Estimated by a model fitted to DFT

According to ML-r2SCAN+rVV10, TaN(11$\bar{2}$0) [P$\bar{6}$m2]/Ta(110) has a work per unit area to separate the interface into two free surfaces of 4.43 J m⁻².

According to ML-r2SCAN+rVV10, P63/mmc Hf(0001) on Pm-3m HoTl(110) has a work per unit area to separate the interface into two free surfaces of 2.82 J m⁻².

According to ML-r2SCAN+rVV10, ZrB$_{12}$(111)/Mo$_{2}$C(010) has a work per unit area to separate the interface into two free surfaces of 5.29 J m⁻².

At the ML-r2SCAN+rVV10 level, Bi(0001)/SnSe(100) [Pnma] (remark: this method failed a lab check: work of separation) shows a work per unit area to separate the interface into two free surfaces of 0.38 J m⁻².

At the ML-r2SCAN+rVV10 level, NbB$_{2}$(0001)/Ru(10$\bar{1}$0) shows a work per unit area to separate the interface into two free surfaces of 6.07 J m⁻².

According to ML-r2SCAN+rVV10, LaZn(100)/LaCuOSe(100) (remark: this method failed a lab check: work of separation) has a work per unit area to separate the interface into two free surfaces of 1.86 J m⁻².

According to ML-r2SCAN+rVV10, rhombohedral LaAlO$_{3}$(10$\bar{1}$4)/Sr$_{2}$SnS$_{4}$(100) has a work per unit area to separate the interface into two free surfaces of 0.65 J m⁻².

At the ML-r2SCAN+rVV10 level, C2/m Nb2Se(001) on I4/mcm Nb5Si3(110) shows a work per unit area to separate the interface into two free surfaces of 2.69 J m⁻².

At the ML-r2SCAN+rVV10 level, Pt$_{2}$Si$_{3}$(10$\bar{1}$0)/MgGeP$_{2}$(001) (remark: this method failed a lab check: work of separation) shows a work per unit area to separate the interface into two free surfaces of 1.58 J m⁻².

According to ML-r2SCAN+rVV10, Pd$_{2}$Si(10$\bar{1}$0)/ThSiO$_{4}$(100) (remark: this method failed a lab check: work of separation) has a work per unit area to separate the interface into two free surfaces of 1.27 J m⁻².

According to ML-r2SCAN+rVV10, NdPO$_{4}$(001)/Pr$_{2}$O$_{2}$Te(101) has a work per unit area to separate the interface into two free surfaces of 0.92 J m⁻².

According to ML-r2SCAN+rVV10, TmTl(110)/TiC(100) has a work per unit area to separate the interface into two free surfaces of 2.18 J m⁻².